Estimates for ideal, clean interfaces

Compound  Theory  Remark  Work of separation [J/m²]
Nb₂AlC(0001)/TiRe(100) interface  ML-r2SCAN+rVV10  -  5.68
Ti₂Se(100)/NiB(010) interface  ML-r2SCAN+rVV10  -  2.91
F-43m BeTe(110) on P21/c La2Si2O7(011)  ML-r2SCAN+rVV10  -  0.65
Pnma Ir2Si(010) on R-3c LaAlO3(11-20)  ML-r2SCAN+rVV10  this method failed a lab check: work of separation  1.56
Nb₂B₃(010)/AuSn₄(110) interface  ML-r2SCAN+rVV10  -  2.95
SrAg₅(0001)/Li₂Se(111) interface  ML-r2SCAN+rVV10  this method failed a lab check: work of separation  0.54
Pt(110)/Sr(101̄1) interface  ML-r2SCAN+rVV10  -  3.56
Zr₅Ge₃(101̄0)/ZrB₂(101̄1) interface  ML-r2SCAN+rVV10  -  3.92
Al(111)/NbC(110) (rock salt type)  ML-r2SCAN+rVV10  this method has passed no lab check, and failed one on pairs that react  3.39
CsAgO(100)/CaSnF₆(011̄2) interface  ML-r2SCAN+rVV10  -  0.76
rock-salt NbN(100)/NdPt₂(110) interface  ML-r2SCAN+rVV10  -  2.09
ZrGe(001)/Co₂MnGe(111) interface  ML-r2SCAN+rVV10  -  4.13
CuSe₂(010)/monoclinic BiVO₄(010) interface  ML-r2SCAN+rVV10  this method failed a lab check: work of separation  0.44
P63/mmc Ru(10-10) on Pnma PtSi(011)  ML-r2SCAN+rVV10  -  3.8
Ir₂Si(010)/MgS(100) interface  ML-r2SCAN+rVV10  this method failed a lab check: work of separation  0.99
LiZn(111)/rock-salt NbN(100) interface  ML-r2SCAN+rVV10  -  1.43
C2/m TiO(20-1) on P4/nmm PrOI(001)  ML-r2SCAN+rVV10  this method failed a lab check: work of separation  0.54
TiAl₃(001)/CuS(0001) interface  ML-r2SCAN+rVV10  -  2.84
SrUO₄(011̄2)/TiO₂(110) (P4₂/mnm) interface  ML-r2SCAN+rVV10  -  1.25
PdF₄(100)/MgB₉N(0001) interface  ML-r2SCAN+rVV10  -  5.66
Bi₂Ru₂O₇(100)/SiO₂(110) (I4̄2d) interface  ML-r2SCAN+rVV10  this method failed a lab check: work of separation  2.47
Y(0001)/La₂O₃(0001) (A-type sesquioxide type)  ML-r2SCAN+rVV10  this method failed a lab check: a work of adhesion's change between two substrates  1.55
Zr(0001) on Ta3N5(011) (pseudobrookite structure)  ML-r2SCAN+rVV10  this method failed its lab check  3.14
Nb(100)/PtSn₂(111) interface  ML-r2SCAN+rVV10  -  2.49
Pm-3m Ti3AlC(111) on P-3m1 CaMg2N2(0001)  ML-r2SCAN+rVV10  this method failed a lab check: work of separation  2.32
Zr₂Se(100)/CuSbS₂(001) interface  ML-r2SCAN+rVV10  this method failed a lab check: work of separation  1.82
I4/mcm Ni2B(110) on Pnma PtSi(100)  ML-r2SCAN+rVV10  -  4.43
Pd(110)/ZnF₂(110) interface  ML-r2SCAN+rVV10  this method failed a lab check: work of separation  0.8
Pd₃Sn(111)/V₂AlC(0001) interface  ML-r2SCAN+rVV10  -  4.65
SrHg(110)/ZrRu(111) interface  ML-r2SCAN+rVV10  -  2.32
PdCoO₂(0001)/TaIrTe₄(001) interface  ML-r2SCAN+rVV10  -  2.35
ScPt(110)/BaAgSb(112̄0) interface  ML-r2SCAN+rVV10  this method failed a lab check: work of separation  1.4